Estimates for ideal, clean interfaces

With ML-predicted r2SCAN+rVV10, we obtain for a film of VRh3 (100) [Pm-3m] on V3B2 (100) [P4/mbm] an interface separation energy of 5.7 J/m2. Calculations on a film of Er2O2Se (01-11) [P-3m1] on AlGaN2 (100) [Pmc2_1] [wurtzite (11-20)] with ML-predicted r2SCAN+rVV10 yield an interface separation energy of 1.5 J/m2.